According to ML-r²SCAN+rVV10 with HSE06 band edges, the cubic CoCr2O4(110)/hexagonal MoSe2(0001) heterointerface has a conduction band lineup (CoCr2O4 measured from MoSe2) of 1.29 eV.
At the ML-r²SCAN+rVV10 with HSE06 band edges level, P-3m1 La2O2S(01-11) on Fd-3m ZnFe2O4(100) shows a conduction band lineup (La2O2S measured from ZnFe2O4) of 1.75 eV.
At the ML-r²SCAN+rVV10 with HSE06 band edges level, F-43m InP(110) on Fm-3m BaSe(100) shows a conduction band lineup (InP measured from BaSe) of -0.65 eV.
At the ML-r²SCAN+rVV10 with HSE06 band edges level, Pbam Ca2SnO4(111) on R3c Ag3SbS3(11-20) shows a conduction band lineup (Ca2SnO4 measured from Ag3SbS3) of 0.66 eV.